Estimates for ideal, clean interfaces

## Hf2Si(001) [I4/mcm] grown on SnO2(100) [P42/mnm]
ML-r²SCAN+rVV10 results
remark: this method failed a lab check: work of separation
ideal work of separation: 4.63 J/m^2